Machine-learning estimates, not calculations

ML-estimated r2SCAN+rVV10 run on tetragonal CuAu(001)/trigonal Ti₂O(0001) finished: work of separation = 4.03 J/m²
ML-estimated r2SCAN+rVV10 run on MgCu2-type ZrW₂(111)/rhombohedral La₄Ti₃O₁₂(0001) (remark: this method failed a lab check: work of separation) finished: work of separation = 2.58 J/m²
ML-estimated r2SCAN+rVV10 run on tetragonal MoSi₂(001)/cubic Rb₂TeCl₆(100) (remark: this method failed a lab check: work of separation) finished: work of separation = 0.41 J/m²
ML-estimated r2SCAN+rVV10 run on orthorhombic CuSe₂(010)/orthorhombic Rb₂S₃(010) (remark: this method failed a lab check: work of separation) finished: work of separation = 0.4 J/m²